orthorhombic ordered Sr0.75Ca0.25O in Cmmm, F_O defect by ML-HSE06 (remark: further charges may be stable) -> (+/0) charge transition level above the VBM 4.85 eV
orthorhombic AgNiSbS3 in P212121, Ni_Ag defect by ML-r2SCAN with HSE06 band edges (remark: further charges may be stable) -> (+/0) charge transition level above the VBM 0.81 eV